Predictions of a model fitted to DFT for real and hypothetical materials (not calculations).

crystal	symmetry	case	functional	remark	result
Sn2Mg2Ca3P6	P2_1	temperature: 300 K	ML-r2SCAN+rVV10	-	isotopically pure lattice thermal conductivity 1.97 W/(m·K)
Sn2Be3Te4	C2/m	-	ML-r2SCAN	-	predicted band gap 0.00 eV
LaPO4(001) covered by Au(001)	-	-	ML-r2SCAN+rVV10 with HSE06 band edges	-	Schottky barrier to the conduction band 3.89 eV
V3Zn2Sn	Cmmm	-	ML-r2SCAN	-	K_0 109 GPa
Ti2NbMo2	I4/mmm	(001) surface	ML-r2SCAN	-	E_surf 1.64 J/m^2
amorphous Ti64Ta28Y8 oxide	-	-	ML-r2SCAN+rVV10	a learned potential made the glass	density (d) 5.39 g/cc
I4_1/amd Sn(100)/P-3m1 Ge2As2Te5(0001) interface	-	-	ML-r2SCAN+rVV10	this method failed a lab check	interfacial work of separation 0.45 J/m^2
MnNi2LiO4	Cmmm	-	ML-HSE06	-	electronic dielectric constant 5.01